hexagonal SeKAs in P6₃/mmc
functional: ML-r²SCAN
electronic permittivity by r2SCAN: 5.94

Cmcm TlI(010) on P4mm PbTiO3(100)
functional: ML-r2SCAN+rVV10 with HSE06 band edges
valence offset (film less substrate): 0.93 eV

Ti4AgZnGa10 in P4/mmm, (221) surface
functional: ML-RPBE
adsorption energy of CO by RPBE: -1.29 eV

Immm RbO(011) on P63/mmc WS2(0001)
functional: ML-r2SCAN+rVV10 with HSE06 band edges
valence offset (film less substrate): 0.41 eV

orthorhombic Y₂MgRh₂ intermetallic in Immm
functional: ML-r²SCAN
plasma frequency: 4.05 eV

largely disordered OsAl/a-Al₂O₃
functional: ML-r²SCAN
remark: a learned potential made the glass; this method failed a lab check
effective work function: 4.23 eV

hexagonal Mg₅As₃H in P6₃/mcm
functional: ML-r²SCAN
electron effective mass: 0.50 m_e

(PH4)Cl·3HF in P1
functional: ML-HSE
estimated band gap: 6.77 eV

a-B₀.₈P₀.₂O₁.₇ on top of GaN
functional: ML-r2SCAN with hybrid band edges
remark: a learned potential made the glass; this method failed a lab check
electron barrier: 4.79 eV

La2SmSc2NiS7 in P4mm, (110) surface
functional: ML-r2SCAN+D4
surface energy: 0.78 J/m2

triclinic K₅MgPaSi₃O₁₂ in P-1
functional: ML-r²SCAN
electronic permittivity: 2.71

orthorhombic Sr₂Si(100) on hexagonal BaAgSb(10-10)
functional: ML-r2SCAN+rVV10 with HSE06 band edges
valence offset (film less substrate): -0.37 eV